Estimates, from a fitted model

compound | ML-estimated band gap [eV]
Gd2.56In1.44S6 | 1.89
Cr2Cu2SiSe6 | 1.05
Sb2TeO6 | 3.40
Zn0.24Cu0.76Fe2O4 | 1.56
In0.04Al0.96TlSe2 | 1.83
SrKAsSe4 | 1.97
RuS1.33Se0.57 | 1.23
Mg5Al6Cd4Te6Se12 | 2.74